tetragonal SrTiNi intermetallic in P4/nmm was studied in ML-r²SCAN, where its ε_2^inter(0.75 eV) equals 23.3.